Estimated by a model fitted to DFT

1. SiC, I_i in the +1 charge state, 3C: ML-predicted r2SCAN migration barrier 1.68 eV
2. cuprite Cu2O, Ge on Cu's site next to Li on Cu's site: ML-predicted HSE06 complex binding energy for total charge -1 0.05 eV
3. α-quartz SiO2, 1NN complex of substitutional Be on the Si site with substitutional Zr on the Si site: surrogate HSE06 (remark: shallow levels aren't counted) +1/0 thermodynamic level (from VBM) 0.07 eV
4. AlN, -4 state of Re on Al moving with a neighbouring V_Al, wurtzite: ML-r2SCAN diffusion barrier 2.57 eV
5. ZnO, Mo atom at an interstitial site, q = +2, wurtzite: surrogate HSE06 rate-limiting migration barrier 1.05 eV
6. wurtzite GaN (P63mc), nearest-neighbour configuration of the C-on-Ga substitution and Cu on the Ga sublattice: surrogate HSE06 binding energy at E_F = the conduction band's bottom 1.32 eV
7. silicon, first-neighbour pair formed by a vacant Si site and one Ni atom in an interstitial position: ML-predicted HSE06 binding energy when E_F lies at mid-gap 1.34 eV
8. monoclinic HfO2, Lu on the Hf sublattice as a nearest neighbour of I at a site normally held by O: ML-HSE06 (remark: shallow levels aren't counted) thermodynamic +4/+2 level above the valence band 0.68 eV
9. ceria (CeO2) (Fm-3m), La on Ce's site next to W on Ce's site: ML-estimated HSE06 (remark: shallow levels aren't counted) transition level above valence band (+1/0) 2.87 eV
10. diamond, Fe on C's site next to Sb on C's site: ML-predicted HSE06 binding energy (positive if they attract) (Fe_C(-1) + Sb_C(+1) + e⁻ → Fe_C–Sb_C(-1)) 2.12 eV
11. c-In2O3, Lu on In's site next to interstitial In: ML-HSE06 binding energy of the neutral pair 0.24 eV
12. alpha-Al2O3 (R-3c), 1NN complex of N at a site normally held by O with substitutional S on the O site: ML-estimated HSE06 (remark: shallow levels aren't counted) E_C − ε(+2/+1) 6.33 eV
13. monoclinic ZrO2, N_O-Na_i pair: surrogate HSE06 binding energy for all-neutral constituents 3.93 eV
14. zinc-blende GaSb, nearest-neighbor pair of an extra, interstitial Mn atom and Ti at a Ga site: estimated HSE06 (remark: shallow levels aren't counted) transition level for +1/0 relative to the VBM 0.67 eV
15. diamond-cubic Ge (Fd-3m), S on Ge's site next to interstitial N: ML-HSE06 binding energy (positive if they attract) (Fermi level at mid-gap) 1.51 eV
16. InP (F-43m), interstitial W diffusion, zinc-blende, charge +2: surrogate r2SCAN long-range migration barrier 1.31 eV
17. WS2 (P63/mmc), interstitial Cl atoms in charge state +1, bulk 2H: ML-r2SCAN rate-limiting migration barrier 0.84 eV
18. β-Ga2O3 (C2/m), Si_Ga-Mn_i complex: ML-HSE06 (remark: shallow levels aren't counted) transition level above valence band (+3/+2) 2.27 eV
19. HfSiO4 (I41/amd), complex of Be on the Hf site and Ga replacing an O atom: ML-predicted HSE06 binding energy (attraction positive) for Be_Hf(-2) + Ga_O(+3) → Be_Hf–Ga_O(+1) 4.87 eV
20. SiGe, ordered as zinc blende (the real alloy is random), Na at an interstitial site in the first coordination shell of a vacancy on the Si sublattice: ML-estimated HSE06 (remark: shallow levels aren't counted) -1/-2 charge-state transition energy above the VBM 0.69 eV
21. zinc-blende BAs, Ag_B-F_As complex: ML-predicted HSE06 pair binding energy at total charge 0 3.22 eV
22. crystalline InGaZnO4, with Ga and Zn ordered in rows, Cd_Ga-Fe_In complex: estimated HSE06 binding energy of the complex formed via Cd_Ga(0) + Fe_In(0) → Cd_Ga–Fe_In(0) 0.33 eV
23. wurtzite BeO (P63mc), Si_Be substitutional defect and the N_i defect on neighbouring sites: ML-estimated HSE06 (remark: shallow levels aren't counted) thermodynamic -3/-5 level above the valence band 9.39 eV
24. rutile GeO2, Sr_Ge substitution next to a missing Ge atom: surrogate HSE06 (remark: shallow levels aren't counted) transition level above valence band (+2/+1) 0.21 eV
25. InGaAs2, Ni(i) [+2], ordered zinc-blende: ML-predicted r2SCAN activation energy for migration 0.56 eV
26. fluorite CaF2, Si_F-V_F pair carrying total charge +6: estimated HSE06 kinetic barrier to long-range diffusion 2.85 eV
27. hexagonal La2O3, F at an O site beside C on the O site: ML-HSE06 (remark: shallow levels aren't counted) +1/0 level relative to the VBM 2.98 eV